Estimates, from a fitted model

compound | ML-estimated melting point [kelvin]
Cr$_5$Ce | 1583
Nd$_{0.45}$Y$_{0.55}$ | 1334
Ga$_6$Ca | 730
In1.27Ga0.73O3 (R-3c) | 2012
AgTaRb$_2$Se$_4$ | 1023
Cs2Au5 | 989
TbK$_3$F$_6$ | 1297
FeSr$_3$I$_9$ | 842
Tl$_3$LaCl$_6$ | 753
GaNb | 1862
MgHf$_2$O$_5$ | 2523
Pb$_8$In$_9$Tm$_{26}$ | 1653
Fe7N6 | 1636
orthorhombic ZnV$_2$ (#58) | 1537
NiIr3 | 2077
YKH$_4$ | 1008
Sm$_{0.3}$Ba$_{0.7}$Fe$_{10}$Ti$_2$ | 1491
cerium monocarbide (CeC) | 2133
Ca8Tl3 | 1101
K$_{0.38}$Cs$_{0.62}$Cl | 889
Si3H5S2OBr | 397
AlKH$_8$N$_4$ | 646
LaAg2 | 1154
FeSb$_4$Se$_2$S$_5$ | 866
SmGeAu | 1640
Mn$_3$Rb | 1066
MnSiOs | 1859
cubic GdI (#221) | 1463
CuIIn$_2$S$_3$ | 1111
Cs3Te2ICl9 | 832
Cd$_2$VNdO$_6$ | 1504
Ru$_7$Mn | 2250